Estimated by a model fitted to DFT

estimated HSE06 run on α-quartz SiO2, single Hf atom replacing Si as a nearest neighbour of Si on the O sublattice finished: binding energy associated with Hf_Si(0) + Si_O(+3) + 2 h⁺ → Hf_Si–Si_O(+5) = 4.11 eV